Approximate values from a learned model (not simulated directly):

compound; space group; functional; estimated band gap [eV]
CuMgO2; R-3m; ML-HSE06; 2.54
AuGa3Ge2Y3; Pmmn; ML-HSE06; 0.00